Surrogate-model predictions

The nearest-neighbour pair of a single Cr interstitial and C occupying one O site in polar orthorhombic HfO2 (Pca21) was studied in surrogate HSE06, where its binding energy for C_O(-2) + Cr_i(+1) → C_O–Cr_i(-1) equals 1.48 eV.